## CsCu2In3Se6 (C2/m)
ML-r2SCAN results
average electron effective mass: 0.174 m0